Approximate values: calculated results with some random noise added.

Turning to the tetragonal ZrO<sub>2</sub>(100)/M'-GdTaO<sub>4</sub>(001) heterointerface (remark: 4f levels left out), the approximate r2SCAN+rVV10 with HSE06 band edges hole barrier from ZrO<sub>2</sub> into GdTaO<sub>4</sub> amounts to about 0.2 eV.
Note on the trigonal GeO<sub>2</sub>(10-10)/orthorhombic PbZrO<sub>3</sub>(011) heterointerface: hole barrier from GeO<sub>2</sub> into PbZrO<sub>3</sub> with approximate r2SCAN+rVV10 with HSE06 band edges is about -1.48 eV.
If approximate r2SCAN+rVV10 with HSE06 band edges is used for C2/c V2Se9(110) on I-4 Hg2GeSe4(001), the resulting hole barrier from V<sub>2</sub>Se<sub>9</sub> into Hg<sub>2</sub>GeSe<sub>4</sub> is about -0.03 eV.
For the hole barrier from Na<sub>2</sub>O into CdZnTe<sub>2</sub> for Fm-3m Na2O(110) on P-4m2 CdZnTe2(100) [zincblende (110)], the approximate r2SCAN+rVV10 with HSE06 band edges value is about -1.37 eV.
The short answer is that the approximate r2SCAN+rVV10 with HSE06 band edges hole barrier from Gd<sub>2</sub>Sn<sub>2</sub>O<sub>7</sub> into HfS<sub>3</sub> for Fd-3m Gd2Sn2O7(110) on P21/m HfS3(001) (remark: 4f levels left out) is about 0.19 eV.
The hole barrier from CuAlS<sub>2</sub> into CaCO<sub>3</sub> that approximate r2SCAN+rVV10 with HSE06 band edges assigns to the tetragonal CuAlS<sub>2</sub>(110)/rhombohedral CaCO<sub>3</sub>(21-34) heterointerface is about 3.1 eV.
